K₂BaCr₂O₈ (R3̄m), (0001) surface, from the bulk band edges / ML-hybrid DFT (HSE06) / ionization potential (IP): 6.1 eV
IrO₂(100) deposited on CdAs₂(110) / ML-r²SCAN+rVV10 with HSE06 band edges (remark: this method failed a lab check) / φ_Bn: 0.3 eV
Nb (Im-3m), dilute Si solute / ML-DFT (r2SCAN) / solution energy referenced to the solute's elemental chemical potential: -1.1 eV
AuAl₂ contact on AlP(001) / ML-DFT (r2SCAN) / interface energy per unit area: 1.1 J m-2
cadmium iodide (R3̄m), (0001) surface / ML-DFT (r2SCAN) / ionization potential (IP): 6.6 eV
BBi (P-1), neutral B vacancy, B-rich / ML-DFT (r2SCAN) / formation energy: 1.6 eV
MnNi₂Pt₆ (C2/m) / ML-DFT (r2SCAN) / incompressibility: 226 GPa
Cs₂TiP₂ (Ibam) / ML-r²SCAN+rVV10 / m_e*: 1.3 m₀
magnesium thioaluminate (Pnma), sulfur vacancy (V_S), growth conditions giving the lowest defect formation energy / ML-r²SCAN with HSE06 band edges (remark: further charges may be stable) / formation energy with the Fermi level at midgap: 1.2 eV
K3LaP2 (P-3m1) / ML-DFT (r2SCAN) / formation energy per atom: -0.8 eV atom⁻¹
NaY(IO₃)₄ (Cc) / ML-r²SCAN+rVV10 / effective mass of holes: 6 m₀
AlTiTe₂O₆ (R3) / ML-hybrid DFT (HSE06) / estimated band gap: 1.5 eV
Sr₂NaTeO₆ (Cmc2₁) / ML-DFT (r2SCAN) / effective mass of holes: 9 m₀
barium oxide (Fm3̄m), interstitial barium diffusion, ion charge: 2, path: the easiest / ML-HSE06 on a learned potential's paths / migration energy: 0.2 eV
Fm-3m HoAs(100) on P63/mmc BaAgP(10-10) / ML-r²SCAN+rVV10 with HSE06 band edges (remark: this method failed a lab check; 4f levels left out) / φ_Bn: 0.7 eV
MgSi₂Ga₂ (P3̄m1) / ML-DFT (r2SCAN) / incompressibility: 70 GPa